| Compound | Space group | Case | Method | Result |
|---|---|---|---|---|
| CoPd₂Be₃ | P4/mmm | - | ML-r2SCAN | shear modulus μ 105 GPa |
| Y₆WO₁₂ | R3̄ | (Y_W + W_Y) defect complex, charge: 0 | ML-r2SCAN | swap energy ΔE_swap for two nearby atoms 1.73 eV |